- a-Sn–Zn–Hf–O (20 at.% Sn, 9.1 at.% Zn, 7.3 at.% Hf and 63.6 at.% O): ML-r²SCAN+rVV10 (remark: a learned potential made the glass) density 7.05 g/cm³
- a-Ga–Hf–Sn–O (17 at.% Ga, 12.7 at.% Hf, 6.5 at.% Sn and 63.8 at.% O): ML-r²SCAN+rVV10 (remark: a learned potential made the glass) density 7.10 g/cm³
- a-Na–In–O (27.6 at.% Na, 23.5 at.% In and 49 at.% O): ML-r²SCAN+rVV10 (remark: a learned potential made the glass) density 4.95 g/cm³
- a-Zr–Ba–Ga–O (26.2 at.% Zr, 5.4 at.% Ba, 4.3 at.% Ga and 64.2 at.% O): ML-r²SCAN+rVV10 (remark: a learned potential made the glass) density 5.36 g/cm³
- a-Ca–Al–O–N (46.2 at.% Ca, 10.2 at.% Al, 7.8 at.% O and 35.8 at.% N): ML-r²SCAN+rVV10 (remark: a learned potential made the glass) density 2.75 g/cm³
- amorphous Ag–Ni–Si–S (22 at.% Ag, 5 at.% Ni, 31 at.% Si and 42 at.% S): ML-r²SCAN+rVV10 (remark: a learned potential made the glass) density 4.01 g/cm³
- a-B–Al–Si–O (13.6 at.% B, 13.2 at.% Al, 11 at.% Si and 62.2 at.% O): ML-r²SCAN+rVV10 (remark: a learned potential made the glass) density 2.30 g/cm³
- a-GaAs (atomic ratio Ga:As = 48:52): ML-r²SCAN+rVV10 (remark: a learned potential made the glass) density 5.27 g/cm³
- a-Zn–Zr–Hf–O (30.4 at.% Zn, 6.5 at.% Zr, 6.5 at.% Hf and 56.5 at.% O): ML-r²SCAN+rVV10 (remark: a learned potential made the glass) density 6.33 g/cm³
- a-Si–Mg–Ba–Al–O (20.8 at.% Si, 10 at.% Mg, 3.9 at.% Ba, 3.9 at.% Al and 61.4 at.% O): ML-r²SCAN+rVV10 (remark: a learned potential made the glass) density 2.98 g/cm³
- a-Al–Nb–O (34.6 at.% Al, 3.8 at.% Nb and 61.5 at.% O): ML-r²SCAN+rVV10 (remark: a learned potential made the glass) density 3.46 g/cm³
- a-Si–Zr–O–N (29.7 at.% Si, 5.7 at.% Zr, 52.3 at.% O and 12.3 at.% N): ML-r²SCAN+rVV10 (remark: a learned potential made the glass) density 2.86 g/cm³